{"formula": "Ni2Si (101) on VN (100)", "xc": "ML-r2SCAN+rVV10", "work function difference (Ni2Si minus VN) [eV]": 1.2}
{"formula": "Pt6Si5 (001) on Yb (100)", "xc": "ML-r2SCAN+rVV10", "work function difference (Pt6Si5 minus Yb) [eV]": 2.5}
{"formula": "YPt3 (111) on WP2 (010)", "xc": "ML-r2SCAN+rVV10", "work function difference (YPt3 minus WP2) [eV]": -0.6}
{"formula": "Na (100) on Mo2N (100)", "xc": "ML-r2SCAN+rVV10", "work function difference (Na minus Mo2N) [eV]": -1.4}
{"formula": "Ti2GaC (0001) on Sb2Te (0001)", "xc": "ML-r2SCAN+rVV10", "work function difference (Ti2GaC minus Sb2Te) [eV]": 0.4}
{"formula": "In (101) on TiSi2 (010) [Cmcm]", "xc": "ML-r2SCAN+rVV10", "work function difference (In minus TiSi2) [eV]": 0.1}
{"formula": "FeSn (0001) on TiN (100)", "xc": "ML-r2SCAN+rVV10", "work function difference (FeSn minus TiN) [eV]": 1.9}
{"formula": "Pt (111) on Mo5Si3 (110)", "xc": "ML-r2SCAN+rVV10", "work function difference (Pt minus Mo5Si3) [eV]": 1.3}
{"formula": "MgAu (100) on Mo3Te4 (10-11)", "xc": "ML-r2SCAN+rVV10", "work function difference (MgAu minus Mo3Te4) [eV]": -1.0}
{"formula": "La10Si8O3 (10-10) on MnAl (001)", "xc": "ML-r2SCAN+rVV10", "work function difference (La10Si8O3 minus MnAl) [eV]": -1.1}
{"formula": "SrRuO3 (010) on Ti5Si3 (10-10)", "xc": "ML-r2SCAN+rVV10", "work function difference (SrRuO3 minus Ti5Si3) [eV]": 1.2}
{"formula": "Fm-3m NdSe(100) on Fm-3m YSb(100)", "xc": "ML-r2SCAN+rVV10", "work function difference (NdSe minus YSb) [eV]": -1.5}
{"formula": "ZrMo2 (110) on V3B4 (001)", "xc": "ML-r2SCAN+rVV10", "work function difference (ZrMo2 minus V3B4) [eV]": -0.2}
{"formula": "NdSe (100) on Nb3Se4 (10-10)", "xc": "ML-r2SCAN+rVV10", "work function difference (NdSe minus Nb3Se4) [eV]": -1.4}
{"formula": "HfMo2 (110) on LuIr2 (111)", "xc": "ML-r2SCAN+rVV10", "work function difference (HfMo2 minus LuIr2) [eV]": -0.6}
{"formula": "VB2 (10-11) on Y2C3 (100)", "xc": "ML-r2SCAN+rVV10", "work function difference (VB2 minus Y2C3) [eV]": 1.7}